Calculated results with some random noise added

Crystal, Case, Method, Remark, Energy of the -3/-5 transition above the valence band top [eV]
polar orthorhombic HfO2, complex of Ta substituting for Hf and a H interstitial, approximate HSE06, some electrons of Ta_Hf–H_i(-5) may be the host's own, 5.27